Values estimated by a neural network for materials that may not exist:

crystal	symmetry	method	ionization potential [eV]
Cu2Ga2O5(110) surface	Pna21	ML-r2SCAN+U+rVV10	5.85